Estimates for ideal, clean interfaces

Crystal & Functional & Remark & Work of separation (WoS) [J m-2] \\
\hline
hexagonal ThIr5(11-21)/hexagonal beryllium(10-11) junction & ML-predicted r2SCAN+rVV10 & - & 4.4 \\
Pnma FeB(210) on Im-3m Na(100) & ML-predicted r2SCAN+rVV10 & - & 1.2 \\
P-3m1 BaMg2P2(0001) on Fm-3m Cs2SnCl6(111) & ML-predicted r2SCAN+rVV10 & - & 0.5 \\
I4/mcm Ni2B(101) on P3121 GeO2(10-11) & ML-predicted r2SCAN+rVV10 & this method failed a lab check: work of separation & 2.1 \\
cubic potassium magnesium hydride (100)/rhombohedral lanthanum aluminate (01-12) junction & ML-predicted r2SCAN+rVV10 & - & 2.7 \\
cubic potassium telluride (110)/cubic cadmium telluride (110) junction & ML-predicted r2SCAN+rVV10 & - & 0.4 \\
cubic rhodium(111)/orthorhombic BaPd(010) junction & ML-predicted r2SCAN+rVV10 & - & 2 \\
hexagonal lutetium(10-10)/cubic copper(111) junction & ML-predicted r2SCAN+rVV10 & - & 3.3 \\
monoclinic tantalum triselenide (10-2)/tetragonal chromium dioxide (101) junction & ML-predicted r2SCAN+rVV10 & - & 0.8 \\
cubic platinum(100)/rhombohedral NaTmS2(10-14) junction & ML-predicted r2SCAN+rVV10 & this method failed a lab check: work of separation & 2 \\
Fm-3m Th(111) on I4/mmm Cs2HgO2(110) & ML-predicted r2SCAN+rVV10 & this method failed a lab check: work of separation & 3 \\
cubic LaRh2(100)/tungsten(100) [Pm-3n] junction & ML-predicted r2SCAN+rVV10 & - & 4.6 \\